Estimates for ideal, clean interfaces

Compound; Method; Remark; Work of separation W_sep [J m-2]
ThN(111) (Fm-3m)/Ta2C(10-10) (P-3m1) interface; ML-r²SCAN+rVV10; -; 4.5
LaZn(100) (Pm-3m)/TiIr3(100) (Pm-3m) interface; ML-r²SCAN+rVV10; -; 4.7
NbRu(111) (P4/mmm)/BaNiF6(11-20) (R-3m) interface; ML-r²SCAN+rVV10; this method failed a lab check: work of separation; 3.6
PdGa(100) (P213)/SrZrO3(001) (Pnma) interface; ML-r²SCAN+rVV10; this method failed a lab check: work of separation; 1
LuPd(111) (Pm-3m)/FeB(110) (Pnma) interface; ML-r²SCAN+rVV10; -; 3.2
Pnma Ni2Ge(001) on Fm-3m Ag(111); ML-r²SCAN+rVV10; -; 2.6
HfGe2(021) (Cmcm)/Pd(111) (Fm-3m) interface; ML-r²SCAN+rVV10; -; 3.5
HgF2(110) (Fm-3m)/Bi2MgO6(110) (P42/mnm) interface; ML-r²SCAN+rVV10; -; 1
P42/mmc PtS(110) on I41/amd CaCrO4(110); ML-r²SCAN+rVV10; -; 0.6
PdSi(101) (Pnma)/Sc5Ge3(0001) (P63/mcm) interface; ML-r²SCAN+rVV10; -; 2.9
Pd4S(001) (P-421c)/PdCoO2(0001) (R-3m) interface; ML-r²SCAN+rVV10; -; 3.7
Mo2N(101) (I41/amd)/TiB(001) (Pnma) interface; ML-r²SCAN+rVV10; -; 5.2
Pd3Te2(010) (Cmcm)/InS(100) (Pnnm) interface; ML-r²SCAN+rVV10; this method failed a lab check: work of separation; 0.7
Hf3AlN(010) (Cmcm)/Co2MnGe(110) (Fm-3m) interface; ML-r²SCAN+rVV10; -; 4.2
Ru(10-10) (P63/mmc)/Ir2Si(100) (Pnma) interface; ML-r²SCAN+rVV10; -; 5.1
Imma BaAg2(011) on I4/mmm In(101); ML-r²SCAN+rVV10; -; 1.1